Estimates for ideal, clean interfaces

With ML-estimated r2SCAN+rVV10, we obtain for the ytterbium disilicide (11-20) (P6/mmm)/tantalum diboride (10-12) (P6/mmm) interface a work per unit area to separate the interface into two free surfaces of 2.8 J/m2.

Calculations on the copper gallium oxide (11-20) (R-3m)/SrCaSn(001) (Pnma) interface with ML-estimated r2SCAN+rVV10 yield a work per unit area to separate the interface into two free surfaces of 1.4 J/m2.

With ML-estimated r2SCAN+rVV10, we obtain for the Y2BiO2(101) (I4/mmm)/MgBe2N2(0001) (P-3m1) interface (remark: this method failed a lab check: work of separation) a work per unit area to separate the interface into two free surfaces of 0.7 J/m2.

With ML-estimated r2SCAN+rVV10, we obtain for I-42d CuBSe2(101) on Fd-3m Ge(110) a work per unit area to separate the interface into two free surfaces of 1.2 J/m2.